Estimates, from a fitted model

For each compound: ML-estimated Poisson's ratio; ML-estimated thermal conductivity k [W/m·K]; ML-estimated Debye temperature θ_D [K]; ML-estimated formation enthalpy [eV atom⁻¹]; ML-estimated point of fusion [kelvin]
RbHfH₅: 0.24, 2.06, 280, -0.36, 930
Mg₅H₂₀I₆N₈: 0.29, 1.95, 229, -0.63, 630
CsAs4: 0.27, 0.97, 136, -0.29, 790
Al₀.₂₁LaP₄.₇₉: 0.25, 2.38, 337, -0.70, 1300
Ba(HF₂)₂: 0.33, 1.76, 267, -2.84, 570
Dy3Ho2Al14Fe10: 0.23, 11.5, 428, -0.41, 1500
Hf₃In₂C₂N₃: 0.27, 13.5, 325, -0.90, 1900
SrIr2O4: 0.34, 5.7, 323, -1.51, 1800
NiBr: 0.29, 10.9, 177, -0.46, 850
Ho₃Sc₂Cu₃Se₈: 0.27, 1.22, 244, -1.55, 1600
Er₂CaAl₂O₇: 0.24, 2.99, 602, -3.69, 2100
La₂SmTaO₇: 0.27, 1.07, 410, -3.68, 2400
Zr₀.₄Ti₁.₆Nb₃C₂N₃: 0.24, 22.2, 704, -1.24, 2700
Ba3N2: 0.34, 1.12, 164, -0.67, 1200
Cu₁₁Br₃: 0.36, 26.8, 225, -0.18, 1000
PW₂: 0.32, 15.4, 357, -0.26, 2300
H₈F₆ORu: 0.31, 1.69, 315, -1.45, 370